Estimated by a model fitted to DFT

ML-predicted r²SCAN+rVV10 run on Im-3m V(110) on P42/mnm MgF2(100) (remark: this method failed a lab check: work of separation) finished: work of separation = 0.82 J/m²
ML-predicted r²SCAN+rVV10 run on TaN(10-11) (P-6m2) on top of cubic TlBr(110) (remark: this method failed a lab check: work of separation) finished: work of separation = 1.71 J/m²
ML-predicted r²SCAN+rVV10 run on tetragonal Ti3Ge(110) on top of cubic TbHg(111) finished: work of separation = 2.67 J/m²
ML-predicted r²SCAN+rVV10 run on orthorhombic Rb2PtS2(011) on top of orthorhombic CaH2(001) finished: work of separation = 0.81 J/m²
ML-predicted r²SCAN+rVV10 run on Cmce BaB2Se6(001) on Pnma YScO3(100) finished: work of separation = 0.5 J/m²
ML-predicted r²SCAN+rVV10 run on P63/m Nb3S4(10-10) on I41/amd Sn(100) finished: work of separation = 1.45 J/m²
ML-predicted r²SCAN+rVV10 run on body-centered cubic K(100) on top of orthorhombic YGe3(010) finished: work of separation = 1.34 J/m²
ML-predicted r²SCAN+rVV10 run on Ce(001) in contact with thortveitite-structured Y2Si2O7(111) (remark: this method failed a lab check: a work of adhesion's change between two substrates) finished: work of separation = 1.39 J/m²
ML-predicted r²SCAN+rVV10 run on tetragonal Ga2AsP(100) [zincblende (110)] on top of orthorhombic LaScO3(100) finished: work of separation = 1.43 J/m²
ML-predicted r²SCAN+rVV10 run on orthorhombic RuB2(110) on top of tetragonal HfH2(112) finished: work of separation = 3.14 J/m²
ML-predicted r²SCAN+rVV10 run on cubic Rb2TeCl6(111) on top of rhombohedral SnSb2Te4(0001) finished: work of separation = 0.21 J/m²
ML-predicted r²SCAN+rVV10 run on cubic LuS(100) on top of hexagonal Pt2Ge(11-21) finished: work of separation = 2.8 J/m²
ML-predicted r²SCAN+rVV10 run on R-3m Al4C3(0001) on P42/mnm GeO2(101) finished: work of separation = 1.13 J/m²
ML-predicted r²SCAN+rVV10 run on I4/mcm Nb5Si3(110) on P21/m In6S7(001) (remark: this method failed a lab check: work of separation) finished: work of separation = 2.76 J/m²
ML-predicted r²SCAN+rVV10 run on tetragonal Sn(100) on top of ε-GaSe(0001) (remark: this method failed a lab check: work of separation) finished: work of separation = 0.31 J/m²
ML-predicted r²SCAN+rVV10 run on Sb(0001) in contact with TiAl-terminated antiperovskite-structured Ti3AlN(001) (remark: this method has passed no lab check, and failed one on pairs that react) finished: work of separation = 1.64 J/m²
ML-predicted r²SCAN+rVV10 run on I4/mmm ZrH2(101) on Fm-3m NdSe(100) finished: work of separation = 1.2 J/m²
ML-predicted r²SCAN+rVV10 run on zircon-type NbBO4(110) on top of triclinic CaGe2O5(100) finished: work of separation = 1.02 J/m²
ML-predicted r²SCAN+rVV10 run on Fm-3m Pt(100) on P63/mmc Sr(10-11) finished: work of separation = 3.27 J/m²
ML-predicted r²SCAN+rVV10 run on cubic HfC(100) on top of cubic Sc4C3(100) (remark: this method failed a lab check: work of separation) finished: work of separation = 2.33 J/m²
ML-predicted r²SCAN+rVV10 run on P21/c Co2Al9(101) on Fm-3m NbN(100) finished: work of separation = 2.25 J/m²
ML-predicted r²SCAN+rVV10 run on tetragonal Zr2Ni(211) on top of hexagonal Nb2GaC(0001) finished: work of separation = 4.22 J/m²
ML-predicted r²SCAN+rVV10 run on Im-3m Na(100) on Pm-3m YPt3(110) finished: work of separation = 2.24 J/m²
ML-predicted r²SCAN+rVV10 run on hexagonal Co(0001) on top of cubic HfO2(111) (remark: this method failed a lab check: work of separation) finished: work of separation = 1.12 J/m²
ML-predicted r²SCAN+rVV10 run on monoclinic TaSb2(10-1) on top of simple cubic Po(100) finished: work of separation = 0.61 J/m²
ML-predicted r²SCAN+rVV10 run on L12 NbRh3(110) on top of cubic HfN(100) finished: work of separation = 3.45 J/m²
ML-predicted r²SCAN+rVV10 run on In(101) in contact with fluorite-structured PbF2(110) (remark: this method failed a lab check: a work of adhesion's change between two substrates) finished: work of separation = 0.38 J/m²
ML-predicted r²SCAN+rVV10 run on P-3m1 Zr5Te6(11-20) on R-3m RbLuSe2(0001) (remark: this method failed a lab check: work of separation) finished: work of separation = 0.31 J/m²
ML-predicted r²SCAN+rVV10 run on Fm-3m Al(111) on P4/mmm FePt(100) finished: work of separation = 4.65 J/m²
ML-predicted r²SCAN+rVV10 run on hexagonal NiSb(0001) on top of cubic MgAu(111) finished: work of separation = 2.44 J/m²
ML-predicted r²SCAN+rVV10 run on tetragonal NbRu(101) on top of cubic OsSi(100) (remark: this method failed a lab check: work of separation) finished: work of separation = 5.1 J/m²
ML-predicted r²SCAN+rVV10 run on 1:2 ordered perovskite Ba3MgNb2O9(11-20) on top of ReO3-type UO3(110) finished: work of separation = 1.66 J/m²